Surrogate-model predictions

estimated r2SCAN run on diamond-cubic silicon (Fd3̄m), manganese interstitial migration, doubly positive finished: migration barrier = 0.84 eV
surrogate r2SCAN run on bulk 2H-tungsten diselenide (P6₃/mmc), sulfur interstitial migration, net charge 0 finished: migration barrier = 0.99 eV
ML-predicted HSE06 run on HfO2 (P21/c), Mn migration by the vacancy mechanism, monoclinic, on Hf's site, paired with a vacancy of Hf, charge -1 finished: migration barrier = 3.09 eV
ML-r2SCAN run on rutile germanium dioxide (P4₂/mnm), molybdenum interstitial migration, net charge +6 finished: migration barrier = 1.72 eV
ML-predicted r2SCAN run on zircon-type hafnium silicate (I4₁/amd), phosphorus interstitial migration, triply positive finished: migration barrier = 1.86 eV
ML-predicted r2SCAN run on wurtzite beryllium oxide (P6₃mc), vacancy-assisted diffusion of substitutional titanium on beryllium sites, doubly negative finished: migration barrier = 2.17 eV
ML-HSE06 run on rutile titanium dioxide (P4₂/mnm), iron interstitial migration, triply positive finished: migration barrier = 1.23 eV
estimated HSE06 run on zinc-blende cadmium telluride (F4̄3m), bromine interstitial migration, singly negative finished: migration barrier = 0.86 eV
estimated r2SCAN run on tetragonal zirconia (P4₂/nmc), gold interstitial migration, singly negative finished: migration barrier = 1.37 eV
ML-r2SCAN run on 3C-silicon carbide (F4̄3m), vacancy-assisted diffusion of substitutional cobalt on carbon sites, doubly positive finished: migration barrier = 5.89 eV
ML-r2SCAN run on rhombohedral lithium tantalate (R3c), silicon interstitial migration, net charge +4 finished: migration barrier = 2.46 eV
ML-r2SCAN run on fluorite-type calcium fluoride (Fm3̄m), nickel interstitial migration, singly positive finished: migration barrier = 1.63 eV
ML-estimated r2SCAN run on zinc-blende boron arsenide (F4̄3m), rhenium interstitial migration, singly negative finished: migration barrier = 2.08 eV
ML-predicted HSE06 run on SnO2 (P42/mnm), Zr migration by the interstitial mechanism, rutile, charge +2 finished: migration barrier = 1.36 eV
ML-predicted r2SCAN run on rhombohedral lanthanum aluminate (R3̄c), silicon interstitial migration, doubly negative finished: migration barrier = 1.34 eV
surrogate r2SCAN run on diamond-cubic germanium (Fd3̄m), vacancy-assisted diffusion of substitutional silicon on germanium sites, doubly positive finished: migration barrier = 1.27 eV
ML-predicted HSE06 run on cuprite cuprous oxide (Pn3̄m), vanadium interstitial migration, net charge +4 finished: migration barrier = 0.83 eV
ML-r2SCAN run on zinc-blende gallium phosphide (F4̄3m), antimony interstitial migration, singly positive finished: migration barrier = 0.83 eV
surrogate r2SCAN run on bixbyite indium oxide (Ia3̄), tantalum interstitial migration, triply positive finished: migration barrier = 1.79 eV
ML-estimated r2SCAN run on corundum alumina (R3̄c), scandium interstitial migration, triply positive finished: migration barrier = 3.56 eV
ML-predicted HSE06 run on zinc-blende aluminum arsenide (F4̄3m), vanadium interstitial migration, triply positive finished: migration barrier = 1.5 eV
surrogate r2SCAN run on zinc-blende gallium arsenide (F4̄3m), silicon interstitial migration, net charge +4 finished: migration barrier = 1.65 eV
ML-estimated HSE06 run on tetragonal tin monoxide (P4/nmm), bromine interstitial migration, singly positive finished: migration barrier = 0.56 eV
surrogate r2SCAN run on zinc-blende indium phosphide (F4̄3m), germanium interstitial migration, singly positive finished: migration barrier = 0.96 eV
ML-predicted r2SCAN run on Ga2O3 (C2/m), Ni migration by the interstitial mechanism, β-phase, charge +3 finished: migration barrier = 0.57 eV
ML-estimated HSE06 run on diamond-cubic carbon (Fd3̄m), palladium interstitial migration, singly positive finished: migration barrier = 2.66 eV
ML-r2SCAN run on hexagonal lanthanum oxide (P3̄m1), tantalum interstitial migration, triply positive finished: migration barrier = 1.76 eV
ML-HSE06 run on YF3 (Pnma), Ta migration by the interstitial mechanism, orthorhombic, charge +5 finished: migration barrier = 2.6 eV
ML-r2SCAN run on zinc-blende ZnTe (F4̄3m), molybdenum interstitial migration, triply positive finished: migration barrier = 1.43 eV
estimated r2SCAN run on orthorhombic disilicon dinitride oxide (Cmc2₁), molybdenum interstitial migration, singly positive finished: migration barrier = 0.53 eV
ML-predicted HSE06 run on Y3Al5O12 (Ia-3d), Cl migration by the vacancy mechanism, garnet, on O's site, paired with a vacancy of O, charge +1 finished: migration barrier = 3.56 eV
ML-r2SCAN run on wurtzite gallium nitride (P6₃mc), selenium interstitial migration, net charge 0 finished: migration barrier = 1.25 eV